Estimates for ideal, clean interfaces

compound  functional  remark  work of separation [J/m²]
Ce(001) in contact with spinel-type MgAl2O4(001)  surrogate r²SCAN+rVV10  this method failed a lab check: a work of adhesion's change between two substrates  1.03
orthorhombic ZrTe5(010) on top of rhombohedral InSe(0001)  surrogate r²SCAN+rVV10  this method failed a lab check: work of separation  0.19
hexagonal AuSn(0001) on top of trigonal SnS2(0001)  surrogate r²SCAN+rVV10  this method failed a lab check: work of separation  0.61
tetragonal Zr3Te(101) on top of tetragonal Sn(100)  surrogate r²SCAN+rVV10  -  2.02
cubic LaMg2(110) on top of cubic ZrO2(110)  surrogate r²SCAN+rVV10  this method failed a lab check: work of separation  1.98
cubic Ta(110) on top of rhombohedral Ga3PO7(11-20)  surrogate r²SCAN+rVV10  this method failed a lab check: work of separation  3.28
orthorhombic HfSi2(010) on top of hexagonal CoSn(0001)  surrogate r²SCAN+rVV10  -  4.22
orthorhombic HfSi(001) on top of tetragonal NbP(101)  surrogate r²SCAN+rVV10  -  2.66
I222 Ag2BaSnSe4(010) on P-421m BaSe3(100)  surrogate r²SCAN+rVV10  -  0.49
TiN(001) on LaOBr(001) (matlockite structure)  surrogate r²SCAN+rVV10  this method failed a lab check: a work of adhesion's change between two substrates  0.43
monoclinic Ni3Sn4(100) on top of cubic Rh2P(110)  surrogate r²SCAN+rVV10  -  2.74
cubic Cu(110) on top of cubic Ca2Ta2O7(100)  surrogate r²SCAN+rVV10  this method failed a lab check: work of separation  0.87
cubic Cu(110) on top of tetragonal SnO2(110)  surrogate r²SCAN+rVV10  this method failed a lab check: work of separation  1.67
tetragonal SnO2(100) on top of tetragonal Pb2ZrTiO6(100) [perovskite (110)]  surrogate r²SCAN+rVV10  -  2.51
P63/mmc Ti(0001) on R-3m YOF(01-12)  surrogate r²SCAN+rVV10  this method failed a lab check: work of separation  1.66
Pnma Sb2Se3(100) on Fm-3m CaSe(100)  surrogate r²SCAN+rVV10  -  0.26